Estimated by a model fitted to DFT

[ML-estimated r²SCAN+rVV10] dinickel boride (110) [I4/mcm] covered by YAg(110) [Pm-3m]: W_sep = 3.81 J/m²
[ML-estimated r²SCAN+rVV10] Fm-3m ZrN(100) on Pnma SrHfO3(001) (remark: this method failed a lab check: work of separation): W_sep = 1.81 J/m²
[ML-estimated r²SCAN+rVV10] titanium(10-10) [P63/mmc] covered by Nb3B2(100) [P4/mbm]: W_sep = 5.13 J/m²
[ML-estimated r²SCAN+rVV10] niobium nitride (10-10) [P-6m2] covered by Ti5Te4(110) [I4/m]: W_sep = 1.19 J/m²
[ML-estimated r²SCAN+rVV10] R32 Ni3S2(21-31) on Pn-3m SiC2N4(111) (remark: this method failed a lab check: work of separation): W_sep = 0.64 J/m²
[ML-estimated r²SCAN+rVV10] Th2N2Te(101) [I4/mmm] covered by Ti4O5(100) [I4/m] (remark: this method failed a lab check: work of separation): W_sep = 2.05 J/m²
[ML-estimated r²SCAN+rVV10] Pd3B(001) [Pnma] covered by TmTl(100) [Pm-3m]: W_sep = 3.58 J/m²
[ML-estimated r²SCAN+rVV10] Pd3Sn(111) [Pm-3m] covered by titanium disilicide (001) [Fddd]: W_sep = 3.34 J/m²